Output of a DFT surrogate for known or invented materials

Ba5Sn2O9 (C2), (31-1) surface; ML-DFT-r2SCAN; NO adsorption energy (r2SCAN): 1.1 eV
hexagonal PtZn (No. 187); ML-r²SCAN+rVV10, from the Fermi surface; average Drude plasma frequency: 7.5 eV
orthorhombic Cu2GaSiTi2 (110) surface (No. 31); ML-DFT-r2SCAN; surface energy: 1.9 J/m²
tetragonal hafnium oxide, Al substituting for Hf, in the growth that favours it most; ML-r²SCAN with HSE06 band edges (remark: further charges may be stable); formation energy for E_F in the middle of the band gap: 0.3 eV
monoclinic Ag2SeTe (31-2) surface (No. 8); an ML model of the study of adsorption in HSE06 (starting from r²SCAN+rVV10's structures); adsorption energy E_ads of CO calculated with the HSE06 hybrid functional: -0.2 eV
cubic Ba2O6VY (No. 225); ML-DFT-r2SCAN; ε_∞ (r2SCAN): 5.5
monoclinic Br5ITl6 (201) surface (No. 12); ML-r²SCAN+rVV10; IP: 5.7 eV
YRhSe3 (Cmcm); ML-DFT-r2SCAN; bulk modulus B_0: 96 GPa
triclinic C6Fe2MgO18Zn3 (No. 2); ML-r²SCAN+U and HSE06; total (electronic + ionic) dielectric constant: 8
Ti5Si3/GaN(000-1) Schottky junction; ML-DFT-r2SCAN; interfacial energy: 0.4 J/m²
trigonal Al7GeSb7SiTe2 (No. 156); ML-r²SCAN+rVV10; Tr(κ_L)/3 of the isotopically pure material at room temperature (BTE, r2SCAN functional): 20 W m⁻¹ K⁻¹
GaAs0.3125P0.6875/In0.125Al0.75Ga0.125As0.625P0.375 on GaAs(001); ML-HSE06+SOC (remark: this method failed a lab check); valence band offset of GaAs0.3125P0.6875 with respect to In0.125Al0.75Ga0.125As0.625P0.375: 0.4 eV
HgLa2Br6 (C2/c); ML-r²SCAN+rVV10; estimated energy band gap: 2.7 eV
amorphous Si–La–Mg–W–O–N (24.2 at.% Si, 11.1 at.% La, 2.8 at.% Mg, 1.6 at.% W, 35.6 at.% O and 24.7 at.% N); ML-r²SCAN with HSE06's shift (remark: a learned potential made the glass; this method failed a lab check); estimated band gap energy by the Tauc method: 4.3 eV
TlOBr (P4/nmm); ML-PBEsol+U (remark: without LO-TO splitting); top zone-centre optical mode: 509 cm^-1
rhombohedral C17Li2Ti4W (No. 166); ML-DFT-r2SCAN; modulus of rigidity: 105 GPa
single-layer GaS supported on Cu3Au(111); ML-r²SCAN+rVV10 with HSE06 band edges (remark: this method failed a lab check); electron barrier height: 0.6 eV
Cu3Zr/a-Al2O3 interface, with 7 interfacial O atoms per nm²; ML-DFT-r2SCAN (remark: a learned potential made the glass; this method failed a lab check); effective gate work function φ_m,eff: 4.5 eV
Ti8Nb3SbO26 (P1), Te on Sb's site; ML-DFT-HSE06 (remark: further charges may be stable); trap level E_t − E_v (+1/0): 3.3 eV
crystalline TiCuN2/a-ZrO2 interface; ML-DFT-r2SCAN (remark: a learned potential made the glass; this method failed a lab check); effective gate work function φ_m,eff: 4.2 eV
Mg2TiRh5B2 (P4/mbm), neutral B vacancy, B-rich; ML-DFT-r2SCAN; ΔE_f: 1.8 eV
tetragonal K2O4TlV (101) surface (No. 121); ML-DFT-r2SCAN; IP: 4.8 eV
interface of BaSn0.25Ti0.75O3 with PbZr0.25Ge0.75O3 (substrate: NaNbO3(001)); an ML model of a dielectric-dependent hybrid+SOC (remark: this method failed a lab check); valence band offset of BaSn0.25Ti0.75O3 with respect to PbZr0.25Ge0.75O3: -0.9 eV
Ba6P3O (Cmc21); ML-DFT-r2SCAN; bulk modulus B_0: 27 GPa